Machine-learning estimates, not calculations

Compound & Symmetry & Case & Functional & Pairing energy (isolated defects minus complex) for Nb$_{Hf}$ (q = -1) + Ni$_{i}$ (q = -2) → (Nb$_{Hf}$-Ni$_{i}$) (q = -3) [eV] \\
\hline
monoclinic hafnium oxide & P2$_{1}$/c & Nb$_{Hf}$-Ni$_{i}$ & ML-HSE & 0.21 \\